Calculated results with some random noise added

* 4H-SiC (P6_3mc, No. 186), Si–Ge defect pair (Si_C–Ge_Si): approximate HSE06 (remark: Ge_Si–Si_C(+1) can rearrange into a lower defect; Ge_Si–Si_C(0) can rearrange into a lower defect) transition level below conduction band (+1/0) 2.72 eV